Estimated by a model fitted to DFT

At the estimated r2SCAN+rVV10 level, the CuMnAs(001) [P4/nmm]/Ru(10-11) [P63/mmc] interface shows a work of separation of 4.35 J/m².
At the estimated r2SCAN+rVV10 level, Cmcm YSi(001) on I4/mmm NbGa3(001) shows a work of separation of 2.23 J/m².
At the estimated r2SCAN+rVV10 level, the Bi12SiO20(100) [I23]/BaSnF6(10-10) [R-3] interface shows a work of separation of 0.54 J/m².
According to estimated r2SCAN+rVV10, the CuSe2(010) [Pnnm]/CdP2(100) [Pna21] interface (remark: this method failed a lab check: work of separation) has a work of separation of 0.67 J/m².
According to estimated r2SCAN+rVV10, the WN(10-10) [P-6m2]/TaB(010) [Cmcm] interface has a work of separation of 4.13 J/m².
According to estimated r2SCAN+rVV10, the V2MoO8(010) [Cmm2]/AlP(110) [F-43m] interface has a work of separation of 1.76 J/m².
According to estimated r2SCAN+rVV10, Tl(0001) in contact with rutile-structured IrO2(101) (remark: this method has passed no lab check, and failed one on pairs that react) has a work of separation of 1.47 J/m².
At the estimated r2SCAN+rVV10 level, Fm-3m Ag(111) on P-3m1 Co2AlSi2(0001) shows a work of separation of 2.11 J/m².
At the estimated r2SCAN+rVV10 level, the Zr(10-11) [P63/mmc]/SiTe2(0001) [P-3m1] interface shows a work of separation of 2.98 J/m².
At the estimated r2SCAN+rVV10 level, P42/mnm MoO2(001) on P213 PdGa(100) shows a work of separation of 1.67 J/m².
At the estimated r2SCAN+rVV10 level, P63/mmc V2GaC(0001) on Pna21 BeSiN2(010) (remark: this method failed a lab check: work of separation) shows a work of separation of 3.39 J/m².
At the estimated r2SCAN+rVV10 level, Fm-3m ScB12(111) on P63/mmc Mg(0001) shows a work of separation of 4.17 J/m².
According to estimated r2SCAN+rVV10, Pm-3m MgPd(111) on Fm-3m NiSi2(111) has a work of separation of 2.67 J/m².
At the estimated r2SCAN+rVV10 level, the BiTi8O7(010) [Cmmm]/K(100) [Im-3m] interface shows a work of separation of 0.94 J/m².
According to estimated r2SCAN+rVV10, the BaPd(010) [Cmcm]/TaON(100) [P21/c] interface (remark: this method failed a lab check: work of separation) has a work of separation of 1.26 J/m².
According to estimated r2SCAN+rVV10, the Mg(10-11) [P63/mmc]/TiTe2(0001) [P-3m1] interface has a work of separation of 0.86 J/m².
According to estimated r2SCAN+rVV10, the CuCl(100) [F-43m]/Ag2O(100) [Pn-3m] interface has a work of separation of 1.28 J/m².
At the estimated r2SCAN+rVV10 level, the PbTi3O7(001) [P21/m]/Dy2O2Te(101) [I4/mmm] interface shows a work of separation of 1.84 J/m².
According to estimated r2SCAN+rVV10, the WSi2(001) [I4/mmm]/TmAu(100) [Pm-3m] interface has a work of separation of 3.81 J/m².
At the estimated r2SCAN+rVV10 level, the TiB(101) [Pnma]/ScAlN2(100) [Pmc21] [wurtzite (11-20)] interface (remark: this method failed a lab check: work of separation) shows a work of separation of 3.02 J/m².
According to estimated r2SCAN+rVV10, the Co2Al9(001) [P21/c]/NdSF(001) [P4/nmm] interface (remark: this method failed a lab check: work of separation) has a work of separation of 1.3 J/m².
At the estimated r2SCAN+rVV10 level, the BaMg2As2(0001) [P-3m1]/AlSb(111)B [F-43m] interface shows a work of separation of 1.08 J/m².
According to estimated r2SCAN+rVV10, the RuAl(111) [Pm-3m]/Ti2AlC(0001) [P63/mmc] interface has a work of separation of 5.04 J/m².
At the estimated r2SCAN+rVV10 level, R32 Ni3S2(01-12) on F-43m CdS(110) (remark: this method failed a lab check: work of separation) shows a work of separation of 1.12 J/m².
At the estimated r2SCAN+rVV10 level, the PdTe(10-10) [P63/mmc]/TlInTe2(110) [I4/mcm] interface (remark: this method failed a lab check: work of separation) shows a work of separation of 0.67 J/m².
According to estimated r2SCAN+rVV10, Au(001) in contact with FeB-structured ZrSi(111) (remark: this method has passed no lab check, and failed one on pairs that react) has a work of separation of 2.82 J/m².
According to estimated r2SCAN+rVV10, the RbLuO2(10-14) [R-3m]/NaAlF4(010) [Cmcm] interface has a work of separation of 0.55 J/m².
According to estimated r2SCAN+rVV10, the Hf3Te2(001) [I4/mmm]/FePt(100) [P4/mmm] interface has a work of separation of 1.44 J/m².
At the estimated r2SCAN+rVV10 level, the As2O5(100) [P212121]/CoO(100) [Fm-3m] interface shows a work of separation of 1.35 J/m².
At the estimated r2SCAN+rVV10 level, the TiAl(110) [P4/mmm]/Ba2SnO4(001) [I4/mmm] interface (remark: this method failed a lab check: work of separation) shows a work of separation of 1.56 J/m².
According to estimated r2SCAN+rVV10, the LaBi(100) [Fm-3m]/BaNbO3(100) [Pm-3m] interface has a work of separation of 1.02 J/m².
At the estimated r2SCAN+rVV10 level, the Ti3SiC2(0001) [P63/mmc]/LaSe(100) [Fm-3m] interface shows a work of separation of 2.04 J/m².